Estimated by a model fitted to DFT

| crystal | symmetry | system | theory | result |
|---|---|---|---|---|
| zinc-blende ZnSe | F-43m | silver at a zinc site paired with zirconium on the zinc site | surrogate HSE06 | binding energy (positive if they attract) (between neutral defects) 1.97 eV |
| α-Al2O3 | - | P on O's site next to interstitial Na | surrogate HSE06 | binding energy evaluated at the conduction band's bottom 0.57 eV |
| alpha-quartz SiO2 | P3221 | N_O-Cu_i pair | ML-HSE06 | association energy for N_O(0) + Cu_i(+2) → N_O–Cu_i(+2) 0.68 eV |
| silicon | - | nearest-neighbor pair of Sb substituting for Si and Cd in place of one Si atom | surrogate HSE06 | energy released by the reaction Cd_Si(-1) + Sb_Si(+1) → Cd_Si–Sb_Si(0) 0.78 eV |
| monoclinic ZrO2 | P21/c | vacancy on the Zr sublattice and a vacant Zr site side by side | ML-estimated HSE06 | binding energy for E_F pinned at mid-gap -1.11 eV |
| diamond | - | copper atom at an interstitial site next to interstitial copper | ML-HSE06 | binding energy associated with Cu_i(0) + Cu_i(+1) → Cu_i–Cu_i(+1) 0.86 eV |
| zinc-blende GaSb | F-43m | complex of Sc substituting for Ga and a vacant Ga site at nearest-neighbour separation | ML-predicted HSE06 | binding energy at E_F = mid-gap 0.16 eV |
| wurtzite AlN | P63mc | C at a site normally held by N directly beside an extra Fe atom between lattice sites | ML-HSE06 | binding energy, neutral complex from neutral partners 2.98 eV |
| Hf0.5Zr0.5O2 in hafnia's polar orthorhombic form, with Hf and Zr in alternate (001) planes | - | complex of B at a site normally held by Hf and S substituting for O at nearest-neighbour separation | ML-estimated HSE06 | stabilization energy of the pair in B_Hf(-1) + S_O(+2) → B_Hf–S_O(+1) 2.8 eV |
| monoclinic HfO2 | P21/c | vacancy of O next to interstitial Cu | ML-estimated HSE06 | stabilization energy of the pair in v_O(+2) + Cu_i(+1) → v_O–Cu_i(+3) 0.26 eV |
| BN | F-43m | Mo substituting for B as a nearest neighbour of the B monovacancy | surrogate HSE06 | binding energy (attraction positive) for Mo_B(+1) + v_B(0) → Mo_B–v_B(+1) 3.37 eV |
| 2H-WSe2 | - | Al on the W site next to a Ni_i interstitial | estimated HSE06 | binding energy for Al_W(-2) + Ni_i(0) → Al_W–Ni_i(-2) 1.15 eV |
| 4H-SiC | - | As atom occupying a Si site next to O replacing a Si atom | surrogate HSE06 | association energy for As_Si(+1) + O_Si(0) → As_Si–O_Si(+1) 0.52 eV |
| bixbyite In2O3 | - | nearest-neighbour configuration of the Co interstitial and an interstitial F atom | ML-predicted HSE06 | binding energy (attraction positive) for Co_i(+2) + F_i(-1) → Co_i–F_i(+1) 1 eV |
| β-Ga2O3 | C2/m | Ti_Ga substitution next to a N interstitial | ML-HSE06 | binding energy (positive if they attract) (Fermi level at the conduction band's bottom) 0.47 eV |
| rhombohedral LaAlO3 | - | 1NN complex of the Al monovacancy with a single Ti atom replacing Al | ML-HSE06 | binding energy evaluated at mid-gap 0.62 eV |
| InGaZnO4 | P2/m | Mn on Ga's site next to interstitial vanadium (V, which isn't a vacancy), an ordered alloy | surrogate HSE | Eb (Mn_{Ga}^× + vanadium_{i}^••• ⇌ (Mn_{Ga}–vanadium_{i})^•••, > 0 is attractive) 0.32 eV |
| hexagonal La2O3 | P-3m1 | Zr substituting for La immediately neighbouring one Ta atom in place of a host La atom | ML-predicted HSE06 | binding energy for all-neutral constituents 0.4 eV |
| β-Si3N4 | - | nearest-neighbor pair of interstitial H and a Zr atom occupying a Si site | estimated HSE06 | binding energy at E_F = mid-gap 0.31 eV |
| zinc-blende BAs | - | nearest-neighbour pair of P at a site normally held by B and interstitial N | estimated HSE06 | binding energy associated with P_B(+1) + N_i(-1) → P_B–N_i(0) 1.05 eV |
| diamond-cubic Ge | - | Pt substituting for Ge paired with a N_i interstitial | ML-predicted HSE06 | energy lowering upon pairing, Pt_Ge(-1) + N_i(0) → Pt_Ge–N_i(-1) 1.3 eV |
| wurtzite GaN | - | titanium atom occupying a gallium site paired with an extra, interstitial lithium atom | ML-estimated HSE06 | complex binding energy, Ti_Ga(+1) + Li_i(+1) → Ti_Ga–Li_i(+2) -0.38 eV |
| rock-salt MgO | - | nearest-neighbour configuration of the Sn_Mg substitutional defect and Cu on the Mg sublattice | estimated HSE06 | binding energy in the neutral charge state 1.55 eV |
| hafnon, HfSiO4 | - | Fe interstitial beside N on the O site | ML-HSE06 | binding energy (positive if they attract) (N_O(-1) + Fe_i(+2) → N_O–Fe_i(+1)) 2.29 eV |